Rough figures, taken from calculations and perturbed at random

approximate HSE06 predicts that the first-neighbour pair formed by Hf on the Zr sublattice and substitutional Ca on the Zr site in monoclinic ZrO2 [P21/c] (remark: the host may rearrange around Ca_Zr–Hf_Zr(0); the host may rearrange around Ca_Zr(0)) has a pair binding energy at total charge 0 of 0 eV.
approximate r2SCAN gives interstitially diffusing Ag carrying total charge +1 in SiC [F-43m] (3C) an activation energy for migration (in all three dimensions) of 0.93 eV.